Estimates for ideal, clean interfaces

cubic YMg (100)/tetragonal Cs₂HgO₂ (101) interface by ML-estimated r2SCAN+rVV10 (remark: this method failed a lab check: work of separation) → work of separation 2.01 J m⁻²
cubic ZrO₂ (110)/tetragonal Sr₄P₂O (110) interface by ML-estimated r2SCAN+rVV10 → work of separation 1.02 J m⁻²
cubic BaO (100)/monoclinic ZnAs₂ (100) interface by ML-estimated r2SCAN+rVV10 → work of separation 0.76 J m⁻²
AgMg(110) on Sn-ended Zr2SnC(0001) (211 MAX structure) by ML-estimated r2SCAN+rVV10 (remark: this method has passed no lab check, and failed one on pairs that react) → work of separation 1.96 J m⁻²